Surrogate-model predictions

We ran ML-hybrid DFT (HSE06) on Be on Ge's site next to Mg on Ge's site in rutile GeO2 (space group P42/mnm) (remark: shallow levels aren't counted) and found that its transition level above valence band (+1/0) is 0.14 eV.
We ran ML-hybrid DFT (HSE06) on a Mo–Si defect pair (Mo(In)–Si(In)) in zinc-blende InP (remark: shallow levels aren't counted) and found that its transition level above valence band (+3/+2) is 0.23 eV.
We ran estimated hybrid DFT (HSE06) on Ge on Ga's site next to interstitial C in β-Ga2O3 (space group C2/m) (remark: shallow levels aren't counted) and found that its transition level above valence band (+3/+2) is 2.09 eV.
We ran ML-hybrid DFT (HSE06) on a Nb–H defect pair (Nb(Si)–Hᵢ) in beta-Si₃N₄ (remark: shallow levels aren't counted) and found that its transition level above valence band (+2/0) is 2.05 eV.
We ran ML-estimated hybrid DFT (HSE06) on a P–Te defect pair (P(Ge)–Te(Ge)) in diamond-cubic Ge (space group #227) (remark: shallow levels aren't counted) and found that its transition level above valence band (+2/+1) is 0.15 eV.
We ran ML-estimated hybrid DFT (HSE06) on a Fe–Fe defect pair (Fe(Zr)–Fe(Zr)) in baddeleyite (ZrO₂) (remark: shallow levels aren't counted) and found that its transition level above valence band (0/-1) is 1.34 eV.
We ran ML-estimated hybrid DFT (HSE06) on a W–Li defect pair (W(Hf)–Liᵢ) in monoclinic HfO₂ (space group #14) (remark: shallow levels aren't counted) and found that its transition level above valence band (-2/-3) is 5.55 eV.
We ran ML-estimated hybrid DFT (HSE06) on Pt on C's site next to interstitial O in 4H-SiC (space group P63mc) (remark: shallow levels aren't counted) and found that its transition level above valence band (+1/0) is 1.44 eV.
When a Zr–F defect pair (Zr(Be)–Fᵢ) in wurtzite BeO is calculated with estimated hybrid DFT (HSE06) (remark: shallow levels aren't counted), the transition level above valence band (-3/-5) is 9.21 eV.
We ran ML-hybrid DFT (HSE06) on As on Zr's site next to Se on O's site in HfZrO4 (space group Pc) (an ordered alloy) (remark: shallow levels aren't counted) and found that its transition level above valence band (+5/+3) is 1.08 eV.
When a vacancy of Si next to interstitial Na in Si2N2O (space group Cmc21) is calculated with ML-estimated hybrid DFT (HSE06) (remark: shallow levels aren't counted), the transition level above valence band (+1/0) is 1.27 eV.
When Ca on Al's site next to interstitial C in alpha-Al2O3 (space group R-3c) is calculated with estimated hybrid DFT (HSE06) (remark: shallow levels aren't counted), the transition level above valence band (0/-1) is 4.32 eV.
We ran ML-predicted hybrid DFT (HSE06) on a P–vacancy defect pair (P(O)–Vac(Y)) in bixbyite Y₂O₃ (remark: shallow levels aren't counted) and found that its transition level above valence band (-1/-2) is 3.52 eV.
When a Be–Fe defect pair (Be(In)–Fe(In)) in bixbyite In₂O₃ is calculated with surrogate hybrid DFT (HSE06) (remark: shallow levels aren't counted), the transition level above valence band (+2/+1) is 0.37 eV.
We ran ML-predicted hybrid DFT (HSE06) on a Mn–W defect pair (Mn(La)–W(La)) in rhombohedral perovskite LaAlO₃ (remark: shallow levels aren't counted) and found that its transition level above valence band (-3/-4) is 5.32 eV.
When C on Se's site next to Cd on W's site in 2H-WSe2 (space group P63/mmc) is calculated with ML-estimated hybrid DFT (HSE06) (remark: shallow levels aren't counted), the transition level above valence band (-2/-3) is 1.39 eV.